A machine-learned model estimated all of the following values to approximate the stated functional; they are not calculations or measurements. Some random noise has been added.

Note that the ML-estimated HSE association energy (positive if bound) for neutral pair from neutral constituents for a pair made of a vanadium substitutional on Mg and a C substitutional on O in cubic MgO (Fm$\bar{3}$m) is 6.7 eV.
As for the Cl–Mn complex (Cl(O)–Mnᵢ) in rutile (titania), the association energy (isolated defects minus complex) for neutral defects with ML-estimated HSE comes out at -0.1 eV.
The ML-estimated HSE number for the binding energy for neutral pair from neutral constituents (positive means attraction) of a defect pair of a Ba-for-B substitution and an Au-for-B substitution in zinc-blende BN is 0.7 eV.
Modelling the Re_Sr–Ta_i pair in tetragonal STO (I4/mcm) with ML-estimated HSE, one finds that the E_bind for neutral pair from neutral constituents (energy released on pairing) is 5.5 eV.
